In$_2$SiTe$_5$ (#5)
functional: ML-evGW0
estimated band gap: 1.7 eV

CeFr$_2$OI$_5$ (#107)
functional: ML-HSE06 hybrid DFT
estimated band gap: 1.6 eV

Sr$_3$BaCs$_4$As$_4$O$_{12}$ (#146)
functional: ML-DD-r2SCANH with spin-orbit coupling
estimated band gap: 6.3 eV

Hf2Ga4C5 (R-3m)
functional: ML-HSE06 hybrid DFT
estimated band gap: 0.0 eV

RbAgCdSe2 (Cmme)
functional: ML-HSE06 hybrid DFT
estimated band gap: 2.5 eV

MoCaTe₃O₁₂ (P2, no. 3)
functional: ML-HSE06 hybrid DFT
estimated band gap: 2.6 eV

W$_2$Gd$_2$Cu$_3$O$_{12}$ (#224)
functional: ML-HSE06 hybrid DFT
estimated band gap: 2.9 eV

AlInHgS$_4$ (#62)
functional: ML-G0W0 with spin-orbit coupling
estimated band gap: 2.6 eV

Ga$_2$SrBr$_8$ (#7)
functional: ML-HSE06 hybrid DFT
estimated band gap: 4.7 eV

Pt$_3$Ir (#12)
functional: ML-HSE06 hybrid DFT
estimated band gap: 0.0 eV

Ca4Ac2NiAl2O11 (Immm)
functional: ML-HSE06 hybrid DFT
estimated band gap: 3.7 eV

Ca6BiSb2S (P21/c)
functional: ML-HSE06 hybrid DFT
estimated band gap: 0.3 eV

Ag6SeSb5 (C2/m)
functional: ML-HSE06 hybrid DFT
estimated band gap: 0.0 eV

SnZn$_2$Cs$_4$GeSe$_8$ (#9)
functional: ML-HSE06 hybrid DFT
estimated band gap: 2.5 eV

CdKRbO$_2$ (#107)
functional: ML-HSE06 hybrid DFT
estimated band gap: 3.0 eV

Ni$_2$TiGe$_2$ (#129)
functional: ML-HSE06 hybrid DFT
estimated band gap: 0.0 eV

GaZn$_3$F$_7$ (#8)
functional: ML-HSE06 hybrid DFT
estimated band gap: 4.6 eV

Hf$_2$SrO$_2$N$_2$ (#166)
functional: ML-HSE06 hybrid DFT
estimated band gap: 3.1 eV

AuAlLa$_3$Sb$_7$ (#173)
functional: ML-HSE06 hybrid DFT
estimated band gap: 0.0 eV

Rh2Se3 (R-3)
functional: ML-HSE06 hybrid DFT
estimated band gap: 0.1 eV

Te2SeO7 (Pmn21)
functional: ML-HSE06 hybrid DFT
estimated band gap: 4.6 eV

Sn$_2$Mn$_2$Ca$_5$Sr$_5$Te$_4$ (#1)
functional: ML-GW (G0W0@r2SCAN)
estimated band gap: 1.1 eV

SbF$_3$·2HF (#1)
functional: ML-HSE06 hybrid DFT
estimated band gap: 6.5 eV

Bi$_{12}$CuCoSb$_{17}$P$_4$ (#2)
functional: ML-GW (G0W0@r2SCAN)
estimated band gap: 0.4 eV

C$_2$H$_5$N$_3$LiO$_4$PS (#2)
functional: ML-HSE06 hybrid DFT
estimated band gap: 5.0 eV

Zn$_2$SrRb$_2$Si$_2$H$_{10}$ (#2)
functional: ML-HSE06 hybrid DFT
estimated band gap: 3.2 eV

TiBiO$_3$ (#111)
functional: ML-HSE06 hybrid DFT
estimated band gap: 0.0 eV

ScCuBaTe$_3$ (#63)
functional: ML-HSE06 hybrid DFT
estimated band gap: 0.9 eV

Y$_2$MoO$_7$ (#13)
functional: ML-HSE06 hybrid DFT
estimated band gap: 3.3 eV

LaIrZr (#216)
functional: ML-HSE06 hybrid DFT
estimated band gap: 0.0 eV

Sc$_2$SO$_2$ (#119)
functional: ML-HSE06 hybrid DFT
estimated band gap: 3.1 eV

Pb$_4$CdHfNaKF$_{16}$ (#1)
functional: ML-HSE06 hybrid DFT
estimated band gap: 5.8 eV